Output of a DFT surrogate for known or invented materials (not calculations).

Calculations on a stack with a mixed oxide of germanium (50%) and gallium (50%) between amorphous SiO$_{2}$ and amorphous HfO$_{2}$ with ML-DFT (r2SCAN) (remark: a learned potential made the glass; this method failed a lab check; the HfO2 is largely crystalline) yield a threshold shift of 0.06 V.
Calculations on amorphous SiO2/HfO2 with an oxide layer of 75% Ag and 25% Ta with ML-DFT (r2SCAN) (remark: a learned potential made the glass; this method failed a lab check; the HfO2 is largely crystalline) yield a threshold shift of -0.86 V.